Please note that all values here are machine-learned estimates of the indicated method's results, not actual calculations or measurements. Some random noise has been added.

Estimated HSE06 puts the binding energy (neutral defects, positive means attraction) for Ruᵢ-Fᵢ in ZB indium phosphide at 1.0 eV.
In estimated r²SCAN+rVV10, the relaxed film-substrate work of separation associated with the Ru(0001)/MoO₂(-101) stack with H at an areal density of 12.3 nm^-2 between the layers (remark: this method has passed no lab check, and failed one on pairs that react) is 0.5 J m-2.
Estimated binding energy (positive if they attract) (between neutral defects) for a defect pair of a Nb atom occupying a Hf lattice site and a Co atom occupying a Hf lattice site in hafnon (HfSiO₄) (estimated HSE06): 5.8 eV.
For the segregation energy per dopant atom for interstitial Ru where VIr₃ meets SiGe(110) (remark: an idealized interface), the estimated r2SCAN value is about -1.9 eV.
Based on estimated r²SCAN+rVV10, the work of adhesion (energy per area to part the interface into relaxed surfaces, leaving the impurity where the energy is lower) for Ag(001) on β-gallia-structured Ga₂O₃(100) with S at a coverage of 1/3 ML trapped beneath the film (remark: this method failed a lab check: a work of adhesion's change between two substrates) is estimated at 0.1 J m-2.
For a system consisting of a vacancy of Ge next to Al on Ge's site in zinc-blende SiGe (F-43m, an ordered alloy), the estimated HSE06 binding energy Eb (positive = bound) for neutral pair from neutral constituents is 1.0 eV.
For Ta-terminated Ta₂B(001) covered first with 1.2e15 Cl atoms per square centimetre and then with Re(0001) (remark: this method has passed no lab check, and failed one on pairs that react), the work of separation expected from estimated r²SCAN+rVV10 is about 0.79 J m-2.
What does estimated HSE06 give for the pair binding energy (neutral pair from neutral constituents, > 0 is attractive) of the vacancy–Pt complex (VSi–PtSi) in orthorhombic Si2N2O (Cmc21, orthorhombic)? 4.92 eV.
Here the energy of segregation (dopant at the optimal interface site minus dopant in the semiconductor) for an interstitial Sc atom in the interfacial region of SrSi (relaxed from COD 1538529)/Si(110) (remark: an idealized interface) is given by estimated r2SCAN as -1.5 eV.
Using estimated HSE06, we find that the complex binding energy (energy released on pairing) for neutral defects for the (Sn<sub>Si</sub>–F<sub>i</sub>) defect complex in zinc-blende Si<sub>0.5</sub>Ge<sub>0.5</sub> (ordered alloy structure) is about 0.99 eV.
For the E_b (energy cost of separating the pair) for neutral pair from neutral constituents of the (Re(Si)–Fe(i)) defect complex in zinc-blende Si0.5Ge0.5 (alloy in an ordered configuration), estimated HSE06 yields 2.1 eV.
Density functional theory with estimated r2SCAN puts the interfacial segregation energy (energy at the preferred interface site, taking the semiconductor interior as zero) for Pt at an interstitial site at the PtSi (MnP type)/Ge(111) interface (remark: an idealized interface) at -2.0 eV.
